Surrogate-model predictions (not first-principles results)

We ran ML-PBEsol+U on CuFeV2O7 [P1] and found that its electronic permittivity is 8.
We ran ML-r²SCAN on double perovskite tricalcium tungstate and found that its electronic permittivity is 4.0.